{"compound": "Ba2Sr2Ca7", "space_group": "C2/m", "system": "(20-1) surface", "method": "ML-RPBE", "RPBE ΔE_ads(*H) [eV]": -0.6}